Machine-learning estimates, not calculations

Formula, Functional, Remark, W_sep [J m-2]
P6322 Ni3N(11-21) on I-42m Cu2ZnGeS4(103), ML-r2SCAN+rVV10, this method failed a lab check: work of separation, 1.72
P4/mmm Ba2Nb5O9(001) on Pm-3m ScAl3(111), ML-r2SCAN+rVV10, -, 1.43
hexagonal Ti3Se4 (10-10)/tetragonal Hf3Si2 (110) junction, ML-r2SCAN+rVV10, -, 2.86
hexagonal MnAs (10-10)/orthorhombic Ir3Si4 (100) junction, ML-r2SCAN+rVV10, -, 2.48
Pm-3n Nb3Ge(100) on Fm-3m Co(111), ML-r2SCAN+rVV10, -, 3.82
antiperovskite Ti3AlN (110)/L12 CuAu3 (100) junction, ML-r2SCAN+rVV10, -, 3.99
P42/mnm CoF2(110) on P-3m1 SnSe2(0001), ML-r2SCAN+rVV10, -, 0.26
hexagonal PtSb (10-11)/cubic TlBr (110) junction, ML-r2SCAN+rVV10, this method failed a lab check: work of separation, 0.72